Task: estimate the ML-DFT (r2SCAN) result for a film of Zr₅Ge₃ on InGaAs₂(001).
Answer: interfacial energy γ -0.10 J/m2

Q: What does ML-r2SCAN+rVV10 give for amorphous ZrO₂/WO₃/B₂O₃-doped MgO (13.4 mol% ZrO₂, 5.2 mol% WO₃ and 3.1 mol% B₂O₃) (remark: a learned potential made the glass)?
A: The formation energy per atom is -2.95 eV/atom.

Task: estimate the ML-DFT (r2SCAN) result for the (0001) facet of magnesium scandium tin oxide (MgSc₂SnO₆) (space group R3, rhombohedral).
Answer: surface energy σ 1.32 J/m2

Task: estimate the ML-r2SCAN+rVV10 result for C10H10N4PtS4 (space group P-1).
Answer: mh* 4.6 m_0

Task: estimate the ML-RPBE result for the (110) surface of Sc4TlS2 (space group Cmcm).
Answer: DFT-RPBE adsorption energy E_ads of H -0.95 eV

Task: estimate the ML-DFT (r2SCAN) result for the (110) facet of strontium magnesium silicide (Sr₄Mg₃Si₂₀) (space group Pm3̄n, cubic).
Answer: surface energy σ 0.82 J/m2

Q: What does ML-r2SCAN+rVV10 give for the Na(110)/VC(001) (rock salt type) interface (remark: this method failed a lab check)?
A: The ideal work of separation is 1.09 J/m2.

Task: estimate the ML-hybrid DFT (HSE06) result for LaSbBi₄ (space group P2₁/m, monoclinic).
Answer: ΔEf -0.40 eV/atom

Q: What does ML-DFT (r2SCAN) give for the (011) surface of ZnSnO2 (space group P21/c)?
A: The ionization energy is 5.45 eV.

Task: estimate the ML-r2SCAN+rVV10 result for tetragonal YB₄(001) grown on rhombohedral RbLaSe₂(0001) (remark: this method failed a lab check).
Answer: ideal work of separation 0.53 J/m2

Task: estimate the ML-DFT (r2SCAN) result for Gd3Si5 on ZnSe(110).
Answer: interfacial energy γ -0.61 J/m2

Task: estimate the ML-DFT (r2SCAN) result for Ba₂Sc₂Cu intermetallic (space group P4/mmm, tetragonal).
Answer: B0 21.2 GPa

Q: What does ML-r2SCAN+rVV10 give for cubic PbSe(110) grown on cubic AlAs(110) (remark: this method failed a lab check)?
A: The ideal work of separation is 0.76 J/m2.

Task: estimate the ML-DFT (r2SCAN) result for LaCo₂Mg₂ intermetallic (space group I4/mmm, tetragonal).
Answer: G-modulus 28.8 GPa

Q: What does ML-DD-RSH-CAM give for a bismuth substitutional on tellurium in Li₈N₂Te (space group I4₁md, tetragonal) (remark: further charges may be stable)?
A: The E(0/-) - E_VBM is 1.42 eV.

Task: estimate the ML-DFT (r2SCAN) result for amorphous HfO₂-ZrO₂-TiO₂-SiO₂ (19 mol% ZrO₂, 19 mol% TiO₂ and 11 mol% SiO₂, balance HfO₂) (remark: a learned potential made the glass).
Answer: static dielectric constant ε0 19.0